Predictions of a model fitted to DFT for known or invented materials (not simulated directly).

Li2GeSeS2 (Cmc21), (100) surface by ML-r²SCAN+rVV10 -> ionization energy 6.05 eV
cubic AlAs(100)/trigonal Ge₂Sb₂Te₅(0001) heterointerface by ML-r²SCAN+rVV10 with HSE06 band edges -> valence offset (film less substrate) -0.08 eV
monolayer HfSe2 on AuIn2(111) by ML-r²SCAN+rVV10 -> unrelaxed work of separation 0.48 J/m²
Pd₅B (102̄) surface (P2₁/c, #14) by ML-r2SCAN -> work function 4.81 eV
TiCuSiP (001) surface (P4/nmm, #129) by an ML model of the study of adsorption in HSE06 (starting from r²SCAN's structures) -> adsorption energy of H by HSE06 -0.49 eV
CuHgCl₅ (P3̄, #147) by ML-r2SCAN -> bulk modulus 12.5 GPa
VSi2 on ZnO(10-10) by ML-r²SCAN with HSE06 band edges (remark: this method failed a lab check) -> electron barrier -0.15 eV
CaIn₅ (Cmmm, #65) by ML-r2SCAN -> shear modulus 11.7 GPa
Ti₃Cu₂GeSe₂O₁₃ (P2₁/c, #14) by ML-r2SCAN -> static dielectric constant 15.7
Mg(0001)/wurtzite-type AlN(101̄0) interface by ML-r²SCAN+rVV10 (remark: this method failed a lab check) -> work of separation 1.52 J/m²
amorphous Dy2O3 on InGaAs2 by ML-r²SCAN with hybrid band edges (remark: a learned potential made the glass; this method failed a lab check; 4f levels left out) -> electron barrier 2.40 eV
P21/m TaS3(10-1) on Fd-3m Si(111), fit 4 by ML-r²SCAN+rVV10 with HSE06 band edges (remark: this method failed a lab check) -> electron barrier 0.39 eV
hexagonal GaN(101̄0)/orthorhombic Rb₂PtS₂(001) heterointerface, fit 3 by ML-r²SCAN+rVV10 with HSE06 band edges -> valence offset (film less substrate) -2.19 eV
Cs₅NdO₄ (Pmmn, #59) by ML-r2SCAN -> electronic permittivity by r2SCAN 3.30
BaAg2F7 (Pmm2), at 300 K by ML-r2SCAN -> isotopically pure lattice thermal conductivity 1.00 W/(m K)
CsCl-type TbMg(100) on α-Li₂O(111) by ML-r²SCAN+rVV10 with HSE06 band edges (remark: this method failed a lab check; 4f levels left out) -> electron barrier 2.09 eV